These notes report only estimates from a machine-learned model of what the named methods would give, not calculations or measurements. Some random noise has been added.

Property: defect-defect binding energy; system: an interstitial Co atom in the first coordination shell of one Bi atom in place of a host Hf atom in polar orthorhombic HfO2 (remark: all defects neutral); ML-predicted HSE06 value: 1.5 eV.
Based on ML-predicted HSE06, the binding energy (separated minus paired, all defects neutral) for a single Pt adatom with one Ru atom adsorbed on the sheet as its nearest neighbour in monolayer MoS2 is estimated at 2.5 eV.
Density functional theory with ML-predicted HSE06 puts the pair stabilization energy (energy saved by combining two neutral defects into a neutral complex) for the nearest-neighbour configuration of N at an interstitial site and the Ta_Ca substitutional defect in CaF2 (Fm-3m) at about 7.51 eV.
As for Cu at a site normally held by Si next to an empty Si lattice site in SiC (F-43m), the neutral-state binding energy with ML-predicted HSE06 comes out at 0.1 eV.
As for Al2O3 (R-3c) with an extra S atom between lattice sites sitting right next to the Cl_i defect, the binding energy (neutral pair relative to its separate neutral parts, positive if bound) with ML-predicted HSE06 comes out at 2.4 eV.
Modelling the first-neighbour pair formed by one Cu atom in an interstitial position and the Cu_i defect in wurtzite BeO with ML-predicted HSE06, one finds that the neutral-state binding energy is 1.22 eV.
Property: pair binding energy (neutral charge states, negative if unbound); system: Ti at a site normally held by Si directly beside a single Na interstitial in zircon, ZrSiO4; ML-predicted HSE06 value: 1.1 eV.
If you need the pairing energy (isolated neutral defects minus neutral pair, positive if bound) for Cr at an interstitial site as a nearest neighbour of N at an interstitial site in rock-salt MgO, ML-predicted HSE06 gives 7.0 eV.
ML-predicted HSE06 predicts the neutral-pair binding energy (positive when the pair is more stable than its separate neutral parts) for a defect pair in ZnS with Nb at a site normally held by Zn next to the Y_Zn substitutional defect to be 0.9 eV.
